Estimated by a model fitted to DFT

theta-Al2O3, F_O-I_O complex | ML-HSE06 | fixed-charge binding energy (q = -2) 1.39 eV